| compound | symmetry | theory | result |
|---|---|---|---|
| Rh host with Ta solute at T = 650 K | - | ML-r2SCAN | free energy of grain boundary segregation -0.18 eV |
| Sr3Al2SnGe | Imm2 | ML-r2SCAN | plasma frequency ωp 2.36 eV |